A fitted model's guesses for known or invented materials (not simulated directly).

When Ca2Y3Pd3Ru16 (space group F-43m) is calculated with ML-DFT (r2SCAN), the absorption cross section per unit volume of a small sphere in water from 700 to 1350 nm is 2.62 μm²/μm³.
When CrLi4Cu (space group P4/mbm, no. 127) is calculated with ML-DFT (r2SCAN), the absorption cross section per unit volume of a small sphere in water from 700 to 1350 nm is 4.33 μm²/μm³.
We ran ML-DFT (r2SCAN) on LaMg2Mn2 (space group I4/mmm) and found that its absorption cross section per unit volume of a small sphere in water from 700 to 1350 nm is 4.79 μm²/μm³.
We ran ML-r²SCAN+rVV10 on Sr3Pb3ZnTe8 (space group R-3m, no. 166) and found that its absorption cross section per unit volume of a small sphere in water from 700 to 1350 nm is 4.61 μm²/μm³.
We ran ML-DFT (r2SCAN) on Zn3Ru2RhSn3 (space group P-62m) and found that its absorption cross section per unit volume of a small sphere in water from 700 to 1350 nm is 7.07 μm²/μm³.
We ran ML-DFT (r2SCAN) on BaYNb2Sn5 (space group R3m, no. 160) and found that its absorption cross section per unit volume of a small sphere in water from 700 to 1350 nm is 4.70 μm²/μm³.
When FeNiAl3 (space group Pnma, no. 62) is calculated with ML-DFT (r2SCAN), the absorption cross section per unit volume of a small sphere in water from 700 to 1350 nm is 5.46 μm²/μm³.
When Hf2PdGa (space group P21/m, no. 11) is calculated with ML-DFT (r2SCAN), the absorption cross section per unit volume of a small sphere in water from 700 to 1350 nm is 5.62 μm²/μm³.